Surrogate-model predictions

{"compound": "Al2O3", "system": "+3 state of Bi_int, corundum", "method": "ML-predicted r2SCAN", "migration barrier [eV]": 2.88}